Crystal	Method	Remark	EWF [eV]
crystalline NiAlN2/hafnium silicate interface	ML-r2SCAN meta-GGA	a learned potential made the glass; this method failed a lab check	4.39
Ni3Ti on amorphous ZrO2	ML-r2SCAN meta-GGA	a learned potential made the glass; this method failed a lab check	4.15
Lu3Tl/hafnium oxide interface	ML-r2SCAN meta-GGA	a learned potential made the glass; this method failed a lab check	3.30
Zr3In/zirconia interface, with 2 O/nm² at the interface	ML-r2SCAN meta-GGA	a learned potential made the glass; this method failed a lab check	3.61
W3Sc/silica interface	ML-r2SCAN meta-GGA	a learned potential made the glass; this method failed a lab check	3.58
Pt3Mg/alumina interface, with 2 O/nm² at the interface	ML-r2SCAN meta-GGA	a learned potential made the glass; this method failed a lab check	5.05
Hf3Be/zirconia interface, with 2 O/nm² at the interface	ML-r2SCAN meta-GGA	a learned potential made the glass; this method failed a lab check	3.61
Ca3Ti/alumina interface	ML-r2SCAN meta-GGA	a learned potential made the glass; this method failed a lab check	3.29
W3Pb on amorphous HfO2	ML-r2SCAN meta-GGA	a learned potential made the glass; this method failed a lab check	4.24
tantalum trialuminide/hafnium oxide interface, with 2 O/nm² at the interface	ML-r2SCAN meta-GGA	a learned potential made the glass; this method failed a lab check	3.62
crystalline W3TaC4/zirconia interface	ML-r2SCAN meta-GGA	a learned potential made the glass; this method failed a lab check	4.04
Ir3Pb on amorphous Al2O3 with 7 O/nm² between them	ML-r2SCAN meta-GGA	a learned potential made the glass; this method failed a lab check	5.50
In3Nb/hafnium oxide interface	ML-r2SCAN meta-GGA	a learned potential made the glass; this method failed a lab check	3.98
crystalline Ir3Pt on amorphous HfSiO4 with 7 O/nm² between them	ML-r2SCAN meta-GGA	a learned potential made the glass; this method failed a lab check	6.49
AlRh/alumina interface, with 7 O/nm² at the interface	ML-r2SCAN meta-GGA	a learned potential made the glass; this method failed a lab check	4.91
crystalline Ti3MoN4/alumina interface, with 7 O/nm² at the interface	ML-r2SCAN meta-GGA	a learned potential made the glass; this method failed a lab check	5.99